ML estimates for real and hypothetical materials (not calculations):

[ML-r2SCAN+rVV10] CsRbTi2Cu2PbO8 (space group Cc): effective hole mass = 9.5 m₀